fcc Pd(100)/monoclinic BaTi2O5(10-1) stack
functional: ML-r2SCAN+rVV10 with HSE06 band edges
remark: this method failed a lab check
Schottky barrier Φn: 0.89 eV

Ca4Zn6Cu2PdPt7 [P-3, no. 147]
functional: ML-r2SCAN
B0: 108 GPa

Cr2MnRh6 [C2/m]
functional: ML-r2SCAN
plasma frequency: 3.26 eV

La2O3 (lanthanum sesquioxide) [P-3m1, no. 164], nitrogen substitutional on oxygen
functional: ML-HSE06
remark: further charges may be stable
(0/−) level relative to the valence band maximum: 2.23 eV

MgCu2Ge [I4_1/amd, no. 141]
functional: ML-r2SCAN
resistivity ρ at 300 K: 11.8 micro-ohm cm

amorphous Si79Te21 oxide
functional: ML-r2SCAN+rVV10
remark: a learned potential made the glass
ΔEf: -2.56 eV per atom

NaInTeS [Cc, no. 9]
functional: ML-r2SCAN+rVV10
electron effective mass: 0.248 m₀

Tc in the Cu matrix (T = 800 K)
functional: ML-r2SCAN
grain boundary segregation free energy: -0.29 eV